Values estimated by a neural network for possibly hypothetical materials (not first-principles results)

crystal; functional; remark; formation energy E_f [eV per atom]
amorphous titanium silicon bismuth zirconium oxide (Si/(Ti+Si+Bi+Zr) = 0.33, Bi/(Ti+Si+Bi+Zr) = 0.14, Zr/(Ti+Si+Bi+Zr) = 0.11); ML-r2SCAN+rVV10; a learned potential made the glass; -2.99
amorphous Al19Se81; ML-r2SCAN+rVV10; a learned potential made the glass; -0.30
amorphous SiBON (29.3 at.% Si, 8.8 at.% B, 42.1 at.% O and 19.8 at.% N); ML-r2SCAN+rVV10; a learned potential made the glass; -2.18
amorphous Nb–B–N (30 at.% Nb, 13 at.% B and 57 at.% N); ML-DFT (r2SCAN); a learned potential made the glass; -1.01
amorphous niobium magnesium yttrium oxide (Mg/(Nb+Mg+Y) = 0.24, Y/(Nb+Mg+Y) = 0.24); ML-r2SCAN+rVV10; a learned potential made the glass; -3.14
amorphous Fe83B12Si5; ML-DFT (r2SCAN); a learned potential made the glass; 0.03
amorphous ZrCaLaON (25.4 at.% Zr, 8.6 at.% Ca, 3.4 at.% La, 58.9 at.% O and 3.8 at.% N); ML-r2SCAN+rVV10; a learned potential made the glass; -3.48
amorphous Ge–Sb–Se (45 at.% Ge, 29 at.% Sb and 26 at.% Se); ML-r2SCAN+rVV10; a learned potential made the glass; 0.03
amorphous La55Ni35Al10 oxide; ML-r2SCAN+rVV10; a learned potential made the glass; -3.06
amorphous SiZrCaON (25 at.% Si, 9.6 at.% Zr, 3.8 at.% Ca, 38.8 at.% O and 22.8 at.% N); ML-r2SCAN+rVV10; a learned potential made the glass; -2.42
amorphous W–Ge–Si–S (57 at.% W, 20 at.% Ge, 7 at.% Si and 16 at.% S); ML-r2SCAN+rVV10; a learned potential made the glass; 0.15
amorphous Zr59Sc41 oxide; ML-r2SCAN+rVV10; a learned potential made the glass; -3.72